Estimates, from a fitted model

# ML-estimated mean atomic volume [Å³]; ML-estimated energy of formation [eV/at.]; ML-estimated melting point [K]; ML-estimated total thermal conductivity [W/(cm K)]; ML-estimated Young's modulus [GPa]
Mo$_2$H$_4$C$_6$Br$_5$O$_4$ = 17.84, -0.55, 530, 0.0242, 17.6
BrFeO = 18.41, -1.25, 1000, 0.069, 47.4
NbB$_3$H$_8$Pd$_2$C$_6$S$_6$ = 14.45, -0.25, 690, 0.0349, 23.8
Al$_3$Na$_3$O$_9$Pr$_2$ = 12.49, -3.14, 1700, 0.0219, 143
KNa5Se7SO5 = 21.6, -1.14, 680, 0.0088, 28.9
AlH$_2$C$_2$BrNF$_3$ = 14.01, -1.40, 550, 0.0226, 26.6
Au$_7$Gd$_3$Si$_3$ = 19.07, -0.68, 1500, 0.143, 101
V$_{0.87}$Co$_{0.94}$Ni$_{0.06}$Sb = 16.26, -0.25, 1400, 0.0468, 164
CaF$_6$LiV = 12.42, -3.56, 1200, 0.0270, 77
O$_8$Pb$_2$SeW = 14.79, -1.50, 1100, 0.0109, 61
MnH4N2O8 (space group P21/c) = 10.12, -0.80, 490, 0.0151, 29.6
Cu$_2$Pr$_4$Sb$_5$ = 27.0, -1.00, 1700, 0.099, 91
In$_3$Na$_{10}$Pt$_6$ = 21.5, -0.35, 980, 0.365, 51
AsBaSe$_3$ = 29.3, -1.08, 1000, 0.0069, 35.5
In2Ni3P3.5I0.5O16 = 11.65, -2.05, 1600, 0.0330, 145
Er$_7$C$_2$I$_{12}$N$_{0.8}$O$_{0.2}$ = 32.8, -1.47, 1200, 0.0091, 33.3